ML estimates (not simulated directly)

We ran ML-r2SCAN+rVV10 on orthorhombic RbNdSiS₄ (P2₁2₁2₁, No. 19) (at 300 K) and found that its isotopically pure lattice thermal conductivity is 0.97 W/(m K).
We ran ML-DFT-r2SCAN on Li2Si3O7 (Cmc21) (temperature: 300) and found that its mean lattice thermal conductivity with one isotope of each element at 300 K by the Boltzmann equation in r2SCAN is 3.3 W/(m K).
We ran ML-r2SCAN+rVV10 on tetragonal CuZn₂BSe₄ (I4̄2m, No. 121) (temperature: 300) and found that its mean lattice thermal conductivity with one isotope of each element at 300 K by the Boltzmann equation in r2SCAN is 8.2 W/(m K).
When tetragonal CaHfN₂ (P4/nmm, No. 129) is calculated with ML-DFT-r2SCAN, the mean lattice thermal conductivity with one isotope of each element at 300 K by the Boltzmann equation in r2SCAN is 9.2 W/(m K).
We ran ML-DFT-r2SCAN on triclinic Ca₂Co(HSeO₃)₂(SeO₃)₂ (P1̄, No. 2) (at 300 K) and found that its isotopically pure lattice thermal conductivity is 1.82 W/(m K).
We ran ML-r2SCAN+rVV10 on monoclinic BiPSe₃S (Cm, No. 8) (temperature: 300) and found that its mean lattice thermal conductivity with one isotope of each element at 300 K by the Boltzmann equation in r2SCAN is 0.91 W/(m K).
When MgIr2O4 (Fd-3m) is calculated with ML-DFT-r2SCAN, the mean lattice thermal conductivity with one isotope of each element at 300 K by the Boltzmann equation in r2SCAN is 38 W/(m K).
We ran ML-r2SCAN+rVV10 on tetragonal Zn₂SnTe₄ (I4̄2m, No. 121) (at 300 K) and found that its isotopically pure lattice thermal conductivity is 4.5 W/(m K).
We ran ML-r2SCAN+rVV10 on rhombohedral Cs₃CuS₂ (R3̄c, No. 167) (at 300 K) and found that its isotopically pure lattice thermal conductivity is 0.69 W/(m K).
When rhombohedral ZnGa₂N₂ (R3̄m, No. 166) (at 300 K) is calculated with ML-DFT-r2SCAN, the isotopically pure lattice thermal conductivity is 12.4 W/(m K).
When rhombohedral KPuS₂ (R3̄m, No. 166) (temperature: 300) is calculated with ML-r2SCAN+rVV10, the mean lattice thermal conductivity with one isotope of each element at 300 K by the Boltzmann equation in r2SCAN is 4.7 W/(m K).
We ran ML-r2SCAN+rVV10 on trigonal YSiSe₃ (P3̄1m, No. 162) (temperature: 300) and found that its mean lattice thermal conductivity with one isotope of each element at 300 K by the Boltzmann equation in r2SCAN is 5.3 W/(m K).